Values estimated by a neural network

With ML-hybrid DFT (HSE06), we obtain for a F-for-Te substitution in monoclinic Ag2CdGeTe2Se2 (C2) (remark: further charges may be stable) a (1+/0) charge transition level above the VBM of 0.79 eV.
With ML-r²SCAN with HSE06 band edges, we obtain for an O interstitial in trigonal indium tellurate (P321) (remark: further charges may be stable) a (1+/0) charge transition level above the VBM of 1.59 eV.
With ML-hybrid DFT (HSE06), we obtain for F on O's site in Ba3Fe2TiO8 (Ama2) (remark: further charges may be stable) a (1+/0) charge transition level above the VBM of 3.02 eV.
Calculations on a Ta interstitial in monoclinic magnesium tantalate (Pc) with ML-hybrid DFT (HSE06) (remark: further charges may be stable) yield a (1+/0) charge transition level above the VBM of 4.27 eV.
Calculations on a Co-for-Al substitution in orthorhombic ordered In0.5Al0.5N (Pmc2_1) with ML-hybrid DFT (HSE06) (remark: further charges may be stable) yield a (1+/0) charge transition level above the VBM of 0.33 eV.
With ML-r²SCAN with HSE06 band edges, we obtain for an Er-for-Mg substitution in orthorhombic MgInF5 (C222_1) (remark: further charges may be stable; 4f levels left out) a (1+/0) charge transition level above the VBM of 5.95 eV.
With ML-r²SCAN with HSE06 band edges, we obtain for a Bi interstitial in rhombohedral sodium bismuth sulfide (R-3m) (remark: further charges may be stable) a (1+/0) charge transition level above the VBM of 1.91 eV.
With ML-hybrid DFT (HSE06), we obtain for a Cl-for-O substitution in tetragonal Sr2RhTaO6 (I4/m) (remark: further charges may be stable) a (1+/0) charge transition level above the VBM of 2.30 eV.
Calculations on In on Zn's site in Zn2Ge2AsP3 (C2) with ML-hybrid DFT (HSE06) (remark: further charges may be stable) yield a (1+/0) charge transition level above the VBM of 1.75 eV.
Calculations on a F-for-S substitution in rhombohedral titanium(IV) sulfide (R-3m) with ML-r²SCAN+rVV10 with HSE06 band edges (remark: further charges may be stable) yield a (1+/0) charge transition level above the VBM of 0.61 eV.
With ML-r²SCAN with HSE06 band edges, we obtain for a P-on-Ga antisite defect in tetragonal BiGaP2 (P-4m2) (remark: further charges may be stable) a (1+/0) charge transition level above the VBM of 0.42 eV.
Calculations on a N vacancy defect in monoclinic GaAu2N3 (Cm) with ML-r²SCAN with HSE06 band edges (remark: further charges may be stable) yield a (1+/0) charge transition level above the VBM of 0.77 eV.
With ML-r²SCAN with HSE06 band edges, we obtain for a Ga-for-Cu substitution in cubic copper niobium sulfide (P-43m) (remark: further charges may be stable) a (1+/0) charge transition level above the VBM of 1.27 eV.
With ML-r²SCAN with HSE06 band edges, we obtain for an O interstitial in orthorhombic ScCO3 (Pnma) (remark: further charges may be stable) a (1+/0) charge transition level above the VBM of 1.01 eV.
Calculations on a Ba-for-K substitution in orthorhombic K2Mg3SiP4 (Ibam) with ML-r²SCAN with HSE06 band edges (remark: further charges may be stable) yield a (1+/0) charge transition level above the VBM of 2.12 eV.
With ML-hybrid DFT (HSE06), we obtain for a Cl-for-S substitution in monoclinic Dy2OS2 (P2_1/c) (remark: further charges may be stable; 4f levels left out) a (1+/0) charge transition level above the VBM of 3.50 eV.